These calculated values have been blurred a little, so none is exact

4H-SiC [P63mc], Sc on Si's site next to interstitial O by approximate HSE06 → binding energy (positive if they attract) (Sc_Si(0) + O_i(+1) → Sc_Si–O_i(+1)) 2.05 eV
θ-Al2O3, mobile interstitial F carrying total charge -1 by approximate HSE06 → migration barrier (along [0 1 0]) 0.61 eV
α-quartz SiO2, 1NN complex of the K_i defect with the Mg_Si substitutional defect by approximate HSE06 (remark: the host may rearrange around Mg_Si–K_i(+1); Mg_Si–K_i(+1) may not be converged) → position of the +1/0 level above the VBM 2.36 eV
monoclinic ZrO2, fluorine at an oxygen site next to a zirconium vacancy by approximate HSE06 (remark: F_O–v_Zr can rearrange into a lower defect; v_Zr can rearrange into a lower defect) → binding energy with the Fermi level at mid-gap 1.77 eV
beta-Ga2O3 [C2/m], In_Ga-V_O complex by approximate HSE06 → pair binding energy for a Fermi level at the host's own trapped hole's level -0.17 eV
Hf0.5Zr0.5O2 in hafnia's polar orthorhombic form, with Hf and Zr in alternate (001) planes, F atom occupying an O site paired with Y in place of one Zr atom by approximate HSE06 → charge-conserving binding energy for F_O(+1) + Y_Zr(-1) → F_O–Y_Zr(0) 0.33 eV
cubic Y2O3 [Ia-3], O atom at an interstitial site beside interstitial H by approximate HSE06 → binding energy, neutral complex from neutral partners 2.94 eV
monoclinic HfO2, Lu_Hf-Ti_Hf complex by approximate HSE06 → -1/-2 level relative to the VBM 3.29 eV
SrTiO3 [I4/mcm], Cl migration by the vacancy mechanism, tetragonal, on O's site, paired with a vacancy of O, charge +3 by approximate HSE06 (remark: The guest and the vacancy have formal charges of one sign, so they may repel, and be kept together only by the definition) → activation energy for migration (in all three dimensions) 0.43 eV
wurtzite GaN, As on N's site next to Li on Ga's site by approximate HSE06 (remark: As_N–Li_Ga(+4) can rearrange into a lower defect; As_N–Li_Ga(+4) may not be converged; As_N–Li_Ga can rearrange into a lower defect; a lower state of As_N–Li_Ga(+4) may be missing) → energy gain upon As_N(+1) + Li_Ga(+1) + 2 h⁺ → As_N–Li_Ga(+4) 4.46 eV
ZnS [F-43m], As_int [+1], zinc-blende by approximate r2SCAN → migration enthalpy (in all three dimensions) 0.87 eV
wurtzite AlN, Ti substituting for Al paired with Hf occupying one Al site at nearest-neighbour distance by approximate HSE06 → charge-neutral pair binding energy 0.45 eV
La2O3, Mo(i) [+6], hexagonal by approximate r2SCAN → activation energy for migration (within the (0 0 1) plane) 1.61 eV
silicon, complex of an extra, interstitial N atom and an extra, interstitial N atom by approximate HSE06 → binding energy (positive if they attract) (Fermi level at the valence band's top) 3.5 eV
wurtzite ZnO, Cl_O-Sn_Zn complex by approximate HSE06 → binding energy (positive if they attract) (between neutral defects) -0.39 eV
rock-salt MgO, scandium atom occupying a magnesium site paired with an oxygen vacancy by approximate HSE06 → energy of the +2/+1 transition below the conduction band bottom 3.67 eV
zinc-blende GaAs, substitutional As on the Ga sublattice next to substitutional As on the Ga sublattice by approximate HSE06 (remark: the host may rearrange around As_Ga–As_Ga(0)) → ε(+2/0) above the valence band maximum 1.02 eV
diamond, substitutional Al on the C sublattice paired with a missing C atom by approximate HSE06 → +1/0 thermodynamic level (from VBM) 0.62 eV
quartz-type GeO2, complex of Hf at a Ge site and Hf on the Ge site by approximate HSE06 → binding energy of the pair in charge state 0 -0.29 eV
2H-MoS2 [P63/mmc], substitutional Se on the S sublattice next to interstitial H by approximate HSE06 → transition level above valence band (+1/0) 1.07 eV
cubic BN, Ni in interstitial configuration with charge +2, unpaired electrons: 2 by approximate HSE06 → activation energy for migration (in all three dimensions) 1.83 eV
zinc-blende InP [F-43m], Se occupying one P site and one Cd atom in place of a host In atom on neighbouring sites by approximate HSE06 → pair binding energy for a Fermi level at mid-gap 0.36 eV
TiO2, Hf_Ti + V_Ti complex [-4], anatase by approximate r2SCAN (remark: The r2SCAN search in 216 sites also met a path whose top is at only about 2.3 eV) → hopping barrier for long-range diffusion (within the (1 0 -1) plane) 3.18 eV
cubic In2O3, 1NN complex of the N_O substitutional defect with one Mo atom in place of a host In atom by approximate HSE06 → binding energy (positive if they attract) (Fermi level at mid-gap) 1.44 eV